formula & functional & remark & density [g/cc] \\
\hline
Se$_{52}$Te$_{48}$ glass & ML-r2SCAN+rVV10 & a learned potential made the glass & 5.12 \\